Within ML-DFT (r2SCAN), Os3Si on a SiO2 substrate (remark: a learned potential made the glass; this method failed a lab check) is found to have a WF_eff of 4.6 eV. One radium and one niobium atom with their lattice sites swapped in Ra3La2Nb5O17 (radium lanthanum niobium oxide) [P-42m, #111] (charge: 0) was studied in ML-DFT (r2SCAN), where its ΔE for site exchange of a nearby atom pair equals 5.5 eV. CsLi6IrO6 [R-3m] was studied in ML-DFT (r2SCAN), where its effective mass of holes equals 10 m0. Within ML-DFT (r2SCAN), the (2 1 3) face of Ba2CoUO6 (barium cobalt uranium oxide) [I4/m, #87] is found to have a γ_surf of 0.9 J m-2. The (001) surface of Ba2Mg(BO3)2 [C2/m] was studied in ML-DFT (r2SCAN), where its ionization potential equals 3.8 eV. Pd4SnSi3 (palladium tin silicide) [Pm, #6] was studied in ML-DFT (r2SCAN), where its predicted energy band gap equals 0.0 eV. Within ML-hybrid DFT (HSE06), the (10-10) surface of SrMg2P2 [P-3m1] (from the bulk band edges) is found to have an ionization potential of 3.3 eV. Within ML-DFT (r2SCAN), Mg(HF2)2 [Fddd] is found to have a bulk modulus of 59 GPa. The (1 1 1) face of La2GaCrO6 (lanthanum gallium chromium oxide) [P21/c, #14] (from the bulk band edges) was studied in ML-r2SCAN+U, where its ionization potential equals 5.6 eV. Within ML-HSE06+SOC, the InxGa1−xP (x = 0.5)/In0.125Al0.75Ga0.125As0.625Sb0.375 heterojunction, (110) orientation, at the in-plane lattice constant of InP (remark: this method failed a lab check) is found to have a barrier height for holes going from the first layer to the second layer of -0.3 eV. the AlAs1−xSbx (x = 0.3125)/Hg0.375Zn0.625S0.5Se0.5 heterojunction, (001) orientation, at the in-plane lattice constant of GaAs0.5Sb0.5 was studied in ML-HSE06+SOC (remark: this method failed a lab check), where its barrier height for holes going from the first layer to the second layer equals 0.7 eV. SrAs2O4 [P21/c, #14] was studied in ML-DFT (r2SCAN), where its static dielectric constant ε0 equals 8. The (001) surface of CaBiSe2F [P4/nmm] was studied in ML-r2SCAN+rVV10, where its γ_surf equals 0.3 J m-2. Within ML-DFT (r2SCAN), intermetallic CrMoMn2V4 [P-6m2, #187] is found to have a plasma frequency of 3.5 eV. Within ML-DFT (r2SCAN), one aluminum and one gallium atom with their lattice sites swapped in intermetallic Fe3Al2Ga4 [Cmcm, #63] (charge: 0) is found to have a ΔE for site exchange of a nearby atom pair of 0.1 eV. A neutral vacant P site in Mg2Si2Sb3P [C2, #5] (in the phosphorus-rich limit) was studied in ML-r2SCAN+rVV10, where its formation enthalpy equals 2.8 eV.